{"formula": "glassy Se-Sb-S-As (20 at.% Sb, 19 at.% S and 12 at.% As, balance Se)", "xc": "ML-DFT-HSE06", "remark": "a learned potential made the glass", "estimated electronic gap not counting tail states [eV]": 1.8}
{"formula": "SrIn2Si2 (strontium indium silicide)", "sg": "I4/mmm, no. 139", "xc": "ML-DFT-HSE06", "estimated E_g [eV]": 0.0}